Estimates, from a fitted model

# ML-estimated bandgap [eV]; ML-estimated bulk modulus B [GPa]; ML-estimated volume per atom [Å³ per atom]
Ag2FeSiS4 is 2.14, 65, 20.5
Ga0.5B0.5Pb6BrO7 is 2.79, 38, 19.38
orthorhombic Sr2ZnP2 (Cmc2_1, No. 36) is 1.69, 53, 25.4
trigonal Sr3MgTa1.96Nb0.04O9 (P-3m1, No. 164) is 4.35, 150, 12.82
monoclinic Zn2Si2As3P (C2, No. 5) is 1.85, 79, 20.8
orthorhombic TaSb3Zn2 (Cmc2_1, No. 36) is 0.47, 57, 25.4
Cu2ScSbO6 is 2.51, 140, 11.23
HoFe0.31Cr0.69O3 is 2.09, 190, 11.13
CsTaSnSe5 is 1.25, 19, 31.0
LiCdSb is 0.62, 41, 24.1
Te0.75S0.25 is 0.83, 19, 30.4
Ba4Al11O20F is 6.56, 110, 13.44
PSeBr is 2.37, 14, 27.8
SmTmS3 is 2.19, 80, 22.4
Si0.9Pb0.1 is 0.52, 90, 21.2
CaZrO0.29S2.71 is 2.30, 77, 20.8
Sr2NdN2Cl is 1.79, 65, 21.3
monoclinic PO (phosphorus monoxide) (P2_1/c, No. 14) is 4.91, 13, 16.52
Ga4CaSe7 is 2.75, 40, 25.0
Sc0.995Sr0.005VO4 is 3.50, 170, 11.82
Gd2Fe0.1Sn1.9O7 is 4.37, 200, 12.83
ErFe0.8Co0.2O3 is 1.87, 180, 11.25
RbGd5S8 is 2.39, 63, 24.2
GdNb2BiO8 is 3.65, 130, 13.20